Output of a DFT surrogate for materials that may not exist.

[ML-r²SCAN] trigonal Sr8Ga7GeAu16 (P-3, no. 147): formation energy = -0.6 eV per atom
[ML-r²SCAN] rhombohedral SrGeF6 (R-3, no. 148), (01-12)-oriented surface, from the bulk band edges: ionization potential = 10.1 eV
[ML-r2SCAN+rVV10] Ce(001) on Ti2N(110) (anti-rutile structure) (remark: this method failed a lab check): work of separation = 2.9 J/m²
[ML-r2SCAN with HSE06 band edges] tetragonal ZnGeAs2 (I-42d, no. 122), Li_Zn center, at the chemical potential limit most favorable to the defect (remark: further charges may be stable): formation energy with Fermi level in mid gap = 0.2 eV
[ML-RPBE] tetragonal CaNi2GeAs (I4mm, no. 107), (001)-oriented surface: adsorption energy of CO by RPBE = -0.7 eV
[ML-r2SCAN+rVV10] trigonal LiY2AgO4 (P3m1, no. 156): formation energy = -2.8 eV per atom
[ML-r2SCAN+D3] amorphous Ga26Ge51S23 (remark: a learned potential made the glass): formation energy = -0.3 eV/atom
[ML-r²SCAN] orthorhombic Ti3PdPt2 (Cmmm, no. 65): bulk modulus = 195 GPa
[an ML model of an optimally tuned hybrid with spin-orbit coupling] trigonal SrSnSeO6 (P312, no. 149): estimated band gap = 5.6 eV
[ML-r2SCAN+rVV10] triclinic ZnAu11Sn12Te12 (P1, no. 1): bulk modulus = 59 GPa
[ML-r2SCAN+rVV10 with HSE06 band edges] GeSe monolayer/PdBi2 interface (remark: this method failed a lab check): electron barrier = 0.7 eV
[ML-r²SCAN] CaSrV2O6 (P63/mmc), (10-12) surface: work function = 4.0 eV
[ML-r²SCAN] tetragonal Ba7Lu14Hf3Ge7N32 (P4/mmm, no. 123), 300 K: isotopically pure lattice thermal conductivity = 4 W/(m K)
[ML-r²SCAN] a-SiO2–Au3Ti interface (remark: a learned potential made the glass; this method failed a lab check): effective work function = 4.3 eV
[ML-r²SCAN] tetragonal HfPt2Si2 (I4/mmm, no. 139): mean linear thermal expansion at 300 K = 10 ppm/K
[ML-r²SCAN] GdHo7In4 (P-43m) (remark: without LO-TO splitting): highest zone-center phonon frequency = 144 cm⁻¹